Q: What does ML-r²SCAN give for SrIn2(P2O7)2 (C2/c)?
A: The electron effective mass is 0.53 m0.

Q: What does ML-r²SCAN give for Ba2GaRuO6 (R-3m)?
A: The electron effective mass is 4.6 m0.

Task: estimate the ML-r²SCAN result for AgSc(SeO4)2 (C2/m).
Answer: electron effective mass 0.61 m0

Q: What does ML-r2SCAN+rVV10 give for AgInGeSe4 (I-4)?
A: The electron effective mass is 0.183 m0.

Task: estimate the ML-r²SCAN result for lutetium disilicate (Fd-3m).
Answer: electron effective mass 0.58 m0

Q: What does ML-r²SCAN give for La2OS2 (P2_1/c)?
A: The electron effective mass is 2.46 m0.

Task: estimate the ML-r2SCAN+rVV10 result for Ba2TbGaSe5 (Cmc2_1).
Answer: electron effective mass 0.273 m0

Q: What does ML-r2SCAN, without spin-orbit coupling, over all directions give for ordered CuGa0.5Al0.5O2 (P-3m1)?
A: The electron effective mass is 0.60 m0.

Task: estimate the ML-r²SCAN result for BaCa3Zr8O20 (C2/c).
Answer: electron effective mass 2.04 m0

Task: estimate the ML-r2SCAN+U result for ZnMn2(PO4)2 (Cm).
Answer: electron effective mass 0.50 m0

Task: estimate the ML-r2SCAN+U result for BaLaCoO4 (I4mm).
Answer: electron effective mass 0.60 m0

Task: estimate the ML-r²SCAN result for Cs3Tl3WS3O15 (P1).
Answer: electron effective mass 6.8 m0

Task: estimate the ML-r²SCAN result for PbGaO(YO3) (P1).
Answer: electron effective mass 0.92 m0

Task: estimate the ML-r²SCAN result for Ca6Ti3S8O4 (Pbam).
Answer: electron effective mass 1.72 m0

Task: estimate the ML-r2SCAN+U result for Na2CoSi4O10 (P-1).
Answer: electron effective mass 0.57 m0

Task: estimate the ML-r2SCAN+rVV10 result for HgSc2Se4 (I-4).
Answer: electron effective mass 0.61 m0

Q: What does ML-r2SCAN+U+rVV10 give for Fe2IrSeBr6Cl6 (P-1)?
A: The electron effective mass is 10.4 m0.

Q: What does ML-r²SCAN give for Y3Zn6SiMo2S6O12 (Cc)?
A: The electron effective mass is 5.9 m0.

Task: estimate the ML-r2SCAN+U+rVV10 result for CrIrBr6 (C2).
Answer: electron effective mass 3.6 m0

Q: What does ML-r2SCAN+U+rVV10 give for CoFeO4·5H2O (P-1)?
A: The electron effective mass is 19.5 m0.

Task: estimate the ML-r2SCAN+rVV10 result for Tl2Mg2US6 (C2/m).
Answer: electron effective mass 11.7 m0

Q: What does ML-r2SCAN+rVV10 give for AgNpH2F8 (P-1)?
A: The electron effective mass is 19.9 m0.

Task: estimate the ML-r2SCAN+U+rVV10 result for Mn2GeI6 (P-31m).
Answer: electron effective mass 1.15 m0

Q: What does ML-r²SCAN give for La2BeAlGaO7 (P2)?
A: The electron effective mass is 0.66 m0.

Task: estimate the ML-r²SCAN result for ordered Ba0.5Sr0.5HF3 (C2/c).
Answer: electron effective mass 0.56 m0

Q: What does ML-r²SCAN give for RbNpN2 (C2/m)?
A: The electron effective mass is 3.1 m0.

Task: estimate the ML-r2SCAN+rVV10 result for Bi2Sn2S5 (P-3m1).
Answer: electron effective mass 0.28 m0

Q: What does ML-r2SCAN+rVV10, without spin-orbit coupling, over all directions give for Rb2Y4CuAgSe8 (P2_12_12_1)?
A: The electron effective mass is 0.77 m0.

Q: What does ML-r2SCAN+rVV10 give for C7H9N3O (P2_1/c)?
A: The electron effective mass is 4.9 m0.

Task: estimate the ML-r2SCAN+rVV10 result for RbO2N2I3 (C2/c).
Answer: electron effective mass 1.20 m0

Q: What does ML-r2SCAN+rVV10 give for SbTeCl (Cmce)?
A: The electron effective mass is 0.266 m0.

Q: What does ML-r2SCAN+rVV10 give for Bi3H3C4N3O6F3 (P1)?
A: The electron effective mass is 2.11 m0.